ML estimates for possibly hypothetical materials (not simulated directly):

crystal; symmetry; system; functional; remark; result
(001)-oriented AlMnAsO₅ surface; No. 12; -; ML-DFT-r2SCAN; -; surface formation energy 0.82 J m⁻²
Mg₂Sn₄GeTe₇S; No. 31; -; ML-r²SCAN and r²SCAN+rVV10; -; high-frequency relative permittivity 15.8
Ga₃AlN₄; No. 8; point defect Zn(Al); an ML model of the study of a defect (r²SCAN, against HSE06's band edges, with one trapped carrier's self-interaction removed); further charges may be stable; defect formation energy at mid-gap under the most favorable growth conditions 1.27 eV
C₂H₆N₈O₄; No. 2; C–H antisite pair, charge: 0; ML-DFT-r2SCAN; -; formation energy of a pair of neighbouring anti-site defects 1.03 eV
Hf₂Ga/AlN(101̄0); -; -; ML-DFT-r2SCAN; -; interface energy per unit area 1.51 J m⁻²
Ba₂HfTiO₆; No. 99; point defect B(O), defect formation energy minimized over growth conditions; ML-r²SCAN with HSE06 band edges; further charges may be stable; energy of defect formation with the Fermi level at the gap centre 1.17 eV
CsGdTe₄; No. 125; -; ML-r²SCAN+rVV10; -; effective mass (holes) 0.41 mₑ
Pd5As3; Amm2; -; ML-DFT-r2SCAN; -; Drude plasma energy ħΩ_p 3.56 eV
ThRuO4; Cmmm; (110) surface; ML-DFT-r2SCAN; -; r²SCAN adsorption energy of S -0.31 eV
amorphous Mo83Nb10B7 oxynitride with 46% N; -; -; ML-DFT-r2SCAN; a learned potential made the glass; DC dielectric constant 21.7
S₁₉Sb₄₂Se₃₉ glass; -; -; ML-r²SCAN+D3; a learned potential made the glass; formation energy E_f -0.17 eV per atom
La₄Pt₆F₁₉; No. 197; -; ML-DFT-r2SCAN; -; Drude plasma energy ħΩ_p 0.68 eV
Ta₂O₅-TiO₂-SiO₂-ZrO₂ glass (27.1 mol% SiO₂, 22.4 mol% ZrO₂ and 17.6 mol% Ta₂O₅, balance TiO₂); -; -; ML-r²SCAN with HSE06's shift; "a learned potential made the glass; this method failed a lab check"; estimated E_g (Tauc) 4.46 eV
MgPt₇As₂; No. 139; -; ML-DFT-r2SCAN; -; Drude plasma energy ħΩ_p 4.33 eV
hydrogen in aluminum at 650 K; -; -; ML-DFT-r2SCAN; -; free energy change per solute atom on segregation from the bulk to grain boundaries -0.19 eV
Ba₂CaCoFe₂Br₁₄; No. 15; -; ML-r²SCAN+U; -; formation enthalpy -1.49 eV per atom
K₃TaO(SbO₄)₂; No. 5; -; ML-r²SCANh; without LO-TO splitting; highest optical phonon frequency at Γ 897 cm⁻¹
HfAu deposited on amorphous ZrO₂; -; -; ML-DFT-r2SCAN; "a learned potential made the glass; this method failed a lab check"; effective work function of the metal on the dielectric 3.74 eV
GaN with an amorphous Ti₀.₉Pr₀.₁O₁.₁₉N₀.₅₁ overlayer; -; -; ML-r²SCAN with hybrid band edges; "a learned potential made the glass; this method failed a lab check; 4f levels left out"; conduction band offset (Ti₀.₉Pr₀.₁O₁.₁₉N₀.₅₁ relative to GaN) 0.17 eV
interface of NaSb₀.₇₅Ta₀.₂₅O₃ with Pb₀.₅Ba₀.₅TiO₃, (001) orientation, at the in-plane lattice constant of SrTiO₃; -; -; an ML model of a dielectric-dependent hybrid + spin-orbit coupling; this method failed a lab check; valence band offset (NaTa₀.₂₅Sb₀.₇₅O₃ relative to Ba₀.₅Pb₀.₅TiO₃) -1.78 eV
Mg3RhPt2; P-3m1; -; ML-DFT-HSE06; -; estimated band gap 0.00 eV
(110)-oriented Zn₂GeTe₄ surface; No. 112; -; ML-r²SCAN+rVV10; -; surface formation energy 0.47 J m⁻²
Ge₁₃Sb₄Se₈₃ glass; -; -; an ML model of a learned potential; -; specific mass 4.15 g/cm³
Ba3AlP3; Pnma; Y on Al's site; ML-DFT-HSE06; further charges may be stable; transition level ε(+1/0) measured from the VBM 0.01 eV
Sc₅Si₃/GaAs(110); -; -; ML-DFT-r2SCAN; -; interface energy per unit area -0.52 J m⁻²
CrSe3; P21/m; -; ML-r²SCAN+rVV10; -; shear elastic modulus 17.1 GPa
Sr₂Nb₂V₂Ru₂O₁₅; No. 9; -; ML-DFT-r2SCAN; -; bulk modulus B_0 132 GPa
KZnSb₄; No. 62; -; ML-r²SCAN+rVV10; -; Tr(κ_L)/3 of the isotopically pure material at 300 K (BTE, r2SCAN functional) 1.04 W/mK
Ru(0001) on Cu2O(111) (cuprite structure); -; -; ML-r²SCAN+rVV10 with HSE06 band edges; -; n-type barrier height 1.00 eV
ScAlZn₄In₂O₁₀; No. 40; -; ML-DFT-r2SCAN; -; formation enthalpy -2.20 eV per atom
RbCd₄(PO₄)₃; No. 173; -; ML-r²SCAN+rVV10; -; formation enthalpy -2.14 eV per atom
Ge₂Bi₂AuSe₈; No. 218; Au–Se antisite pair, charge: 0; ML-r²SCAN+rVV10; -; formation energy of a pair of neighbouring anti-site defects 1.19 eV